Neural-network predictions for known or invented materials:

ML-r2SCAN+rVV10 run on Ba3Ca3Sb2N2 in P63/mmc finished: CBM effective mass = 0.41 m₀
ML-r2SCAN+rVV10 run on MnN5Y4 in C2/m, monoclinic, (10-2)-oriented surface finished: VBM depth below vacuum = 2.94 eV
ML-r²SCAN run on solid solution of zinc in ruthenium at a temperature of 550 K finished: Gibbs energy of GB segregation = -0.47 eV
ML-PBEsol+U run on LaCO3 in R-3c finished: static dielectric constant = 17.1
ML-PBEsol run on As3Li2Pd8Y3 in P1, triclinic, (011)-oriented surface finished: surface energy per unit area = 1.20 J/m²
ML-r2SCAN+rVV10 run on In4K2S7 in C2/c, monoclinic, neutral S vacancy (VS), S-rich finished: energy of formation = 2.09 eV
ML-r2SCAN+rVV10 with HSE06 band edges run on orthorhombic Ag3PSe4 (010) covered by antiperovskite Na3OCl (100) finished: valence band offset (Na3OCl relative to Ag3PSe4) = -1.03 eV
ML-r²SCAN run on GaAu6Zn in P4/mmm finished: estimated Eg = 0.00 eV
ML-r2SCAN+rVV10 run on monolayer SnO on Mo(111) finished: work of adhesion W_adh for rigid separation = 1.83 J/m²
ML-r2SCAN+U+rVV10 run on Fe3Ge4H2O12 in P1, triclinic finished: bulk modulus B = 58 GPa
ML-r2SCAN+rVV10 run on fcc Pt (100) on rhombohedral SbI3 (10-11) (remark: this method failed a lab check) finished: work of separation (WoS) = 1.88 J/m²
ML-r2SCAN+rVV10 run on amorphous Ca0.75B0.25OxNy (N/(N+O) = 0.25) (remark: a learned potential made the glass) finished: Young's modulus = 65 GPa
ML-HSE06 run on SbSr in P-62m, hexagonal finished: optical permittivity ε_opt = 8.5
ML-HSE06 run on FH2I3Lu2 in P3m1, trigonal finished: estimated Eg = 3.67 eV
ML-r²SCAN run on Ba3LiS2Se12Sn3Zn3 in P3, trigonal finished: shear modulus G = 14.5 GPa
ML-r2SCAN with HSE06 band edges run on BaGe in contact with GaAs (110) (remark: this method failed a lab check) finished: φBn = 0.59 eV
ML-PBEsol with spin–orbit coupling run on PdSn3Y in I4mm, tetragonal finished: ρ(300 K) = 35.4 uOhm cm
ML-r²SCAN run on Sr4HgSiS8 in Pmc21 finished: bulk modulus B = 41.3 GPa
ML-r2SCAN+rVV10 run on tetragonal MgF2 (110) on tetragonal Ba2ZnN2 (110) (remark: this method failed a lab check) finished: work of separation (WoS) = 0.58 J/m²
ML-r2SCAN+rVV10 run on Cl2ErH2LiO3 in P1, triclinic finished: enthalpy of formation = -2.23 eV atom⁻¹
ML-rev-vdW-DF2 run on Li4(O2)F2 in P63/mmc finished: estimated Eg = 2.77 eV
ML-HSE06 run on Au3BiCd2O6 in I4/mmm, tetragonal, Bi vacancy (VBi) (remark: further charges may be stable) finished: E(1+/0) - E_VBM = 0.31 eV
ML-r²SCAN run on Pt5SZn in P4/mmm, tetragonal finished: ħω_p = 2.90 eV
ML-HSE06 on a learned potential's paths run on Cd2PdO4 in Pnma, Cd migration by the vacancy mechanism, charge: 2, path: the easiest finished: migration barrier = 0.82 eV